Estimates, from a fitted model

ML-estimated Debye temperature [kelvins]
CPRu<sub>2</sub>Y: 398
LuB66: 1184
Gd<sub>0.7</sub>Ce<sub>0.3</sub>Ni<sub>3</sub>: 302
Li<sub>6</sub>NaNbO<sub>6</sub>: 646
Ta0.91W0.09Te2 [R3m]: 162
MnCl<sub>2</sub>H<sub>6</sub>C<sub>2</sub>O<sub>6</sub>: 303
Ca<sub>2</sub>Sb<sub>2</sub>Zn: 255
Zr<sub>0.5</sub>Ti<sub>0.5</sub>W<sub>2</sub>O<sub>8</sub>: 343
AsNbRh: 310
CCr<sub>2</sub>SiY: 504
Au<sub>3</sub>Ga: 141
Sr<sub>0.42</sub>Ni<sub>4</sub>O<sub>9.9</sub>Sn<sub>2.1</sub>: 480
SbV: 303
In<sub>2</sub>Nb [P6<sub>3</sub>/mmc]: 266
In4Cu: 174
Al0.1Mn0.9Si: 686
Nd2Zn5Ge: 310
H2Cs2Nb2O: 170
CuIn<sub>2</sub>: 227
LuCr6Sn6: 332
LaEuSi: 213
Fe<sub>3</sub>La<sub>7</sub>: 151
BaMoO<sub>11</sub>TiV<sub>2</sub>: 377
CGaH<sub>6</sub>Sb: 208